Machine-learning estimates, not calculations

YIr2(100) (Fd-3m) on TiSi(001) (Pnma)
functional: estimated r2SCAN+rVV10
work of separation: 3.68 J/m²

Pd2Si(11-21) (P-62m) on Cu3Sn(100) (Pmmn)
functional: estimated r2SCAN+rVV10
work of separation: 2.55 J/m²

P63/mmc Zr(0001) on R-3m Ca2Pt3O8(0001)
functional: estimated r2SCAN+rVV10
remark: this method failed a lab check: work of separation
work of separation: 7.03 J/m²

Pm-3m RuAl(100) on P-43m Cu3TaTe4(100)
functional: estimated r2SCAN+rVV10
remark: this method failed a lab check: work of separation
work of separation: 2.79 J/m²